Values estimated by a neural network for known or invented materials (not first-principles results).

ML-r2SCAN with HSE06 band edges run on Ti3AlC2 on Ga2AsSb(110) (remark: this method failed a lab check) finished: E_c − E_F at the interface = 0.00 eV
an ML model of the study of adsorption in HSE06 (starting from r2SCAN's structures) run on (010) EuPdCd surface (Pnma) finished: HSE06 adsorption energy of H = -0.36 eV
ML-r2SCAN+rVV10 run on CuAu(101) on IrO2(101) (rutile structure) (remark: this method failed a lab check) finished: work of separation = 1.87 J/m^2
ML-DFT-r2SCAN run on Hf3TaNb4 (R-3m) finished: bulk modulus B = 144 GPa
ML-DFT-r2SCAN run on Ti7B6N (Immm) finished: ΔH_f = -1.07 eV per atom
ML-DFT-r2SCAN run on ZrOs contact to Ge(001) finished: energy per unit interface area = 0.74 J/m^2
ML-DFT-r2SCAN run on Al2O3 with a largely disordered Ca3Ni overlayer (remark: a learned potential made the glass; this method failed a lab check) finished: effective work function (EWF) = 3.15 eV
ML-DFT-r2SCAN run on amorphous Zr70Si22La8 oxide (remark: a learned potential made the glass) finished: static dielectric constant = 18.5
ML-DFT-HSE06 run on C3H5CuN4S (P21/c), N on H's site (remark: further charges may be stable) finished: transition level ε(+/0) measured from the VBM = 0.25 eV
ML-r2SCAN+rVV10 with HSE06 band edges run on Cu(111)/SrIn2P2(10-10) (remark: this method failed a lab check) finished: E_c − E_F at the interface = 1.31 eV
ML-r2SCAN with HSE06 band edges run on Al15C8BiS8 (C2), S vacancy, in the growth that favours it most (remark: further charges may be stable) finished: energy of defect formation with the Fermi level at the gap centre = 1.71 eV
ML-DFT-r2SCAN run on NpBC (Cmcm), neutral C monovacancy, C-rich finished: formation energy = 1.72 eV
ML-DFT-r2SCAN run on Ti–Pt–Ta metallic glass (68 at.% Ti, 23 at.% Pt and 9 at.% Ta) (remark: a learned potential made the glass; the modulus is about 15% above a fully relaxed glass's) finished: modulus of elasticity in tension = 110 GPa
ML-TASK run on ordered Mg1.5Zn0.5Ta0.25Nb0.75N3 (P-1) finished: predicted band gap = 2.20 eV
ML-r2SCAN+rVV10 run on CaMg2Sb2(0001)/hexagonal BN(0001) interface (remark: this method failed a lab check) finished: work of separation = 0.32 J/m^2
ML-HSE06 + SOC run on GaSb/Al0.125Ga0.875Sb on InP(001) (remark: this method failed a lab check) finished: band offset VBM(GaSb) − VBM(Al0.125Ga0.875Sb) = 0.06 eV